Task: estimate the ML-r2SCAN+U result for Fe and Mo on each other's sites in FeMoO3 [Pnma] (charge: 0).
Answer: energy required to interchange two atoms on nearby lattice sites 1.3 eV

Q: What does ML-DFT-r2SCAN give for Pd/Ge site exchange in SmPdGe [Pnma] (charge: 0)?
A: The energy required to interchange two atoms on nearby lattice sites is 1.2 eV.

Q: What does ML-DFT-r2SCAN give for Zn/Al site exchange in spinel ZnAl$_2$Se$_4$ (charge: 0)?
A: The energy required to interchange two atoms on nearby lattice sites is 1.4 eV.

Q: What does ML-DFT-r2SCAN give for La/Sn site exchange in LaPdSn$_3$ [Pm$\bar{3}$n] (charge: 0)?
A: The energy required to interchange two atoms on nearby lattice sites is 1.4 eV.

Task: estimate the ML-DFT-r2SCAN result for Ca/As site exchange in Ca$_6$As$_2$N [P2$_1$/c] (charge: 0).
Answer: energy required to interchange two atoms on nearby lattice sites 4.4 eV

Q: What does ML-DFT-r2SCAN give for C/N site exchange in Ti$_8$CN$_7$ [Fm$\bar{3}$m] (charge: 0)?
A: The energy required to interchange two atoms on nearby lattice sites is 0.0 eV.

Q: What does ML-DFT-r2SCAN give for N/P site exchange in ThPN$_3$ [Cmcm] (charge: 0)?
A: The energy required to interchange two atoms on nearby lattice sites is 10.3 eV.

Q: What does ML-DFT-r2SCAN give for Al/As site exchange in Ba$_3$SrAl$_6$Ga$_2$As$_8$ [P2$_1$/c] (charge: 0)?
A: The energy required to interchange two atoms on nearby lattice sites is 2.3 eV.

Task: estimate the ML-DFT-r2SCAN result for Ca/As site exchange in CaAs$_4$O$_{11}$ [P6$_3$22] (charge: 0).
Answer: energy required to interchange two atoms on nearby lattice sites 5.5 eV

Q: What does ML-r2SCAN+rVV10 give for Cd/Si site exchange in chalcopyrite CdSiSb$_2$ (charge: 0)?
A: The energy required to interchange two atoms on nearby lattice sites is 1.1 eV.

Task: estimate the ML-r2SCAN+rVV10 result for Mn/Pd site exchange in Sc$_2$PdMn [R3m] (charge: 0).
Answer: energy required to interchange two atoms on nearby lattice sites 0.0 eV

Q: What does ML-DFT-r2SCAN give for Ti and V on each other's sites in TiV3As4 [Pm-3m] (charge: 0)?
A: The energy required to interchange two atoms on nearby lattice sites is 0.2 eV.